Estimated by a model fitted to DFT

Compound & Functional & W$_{sep}$ [J m-2] \\
\hline
orthorhombic Pd$_7$Se$_4$(100)/orthorhombic NiGe(011) & estimated r2SCAN+rVV10 & 2.42 \\
monoclinic Li$_3$TaO$_4$(001)/cubic RbAu(100) & estimated r2SCAN+rVV10 & 0.45 \\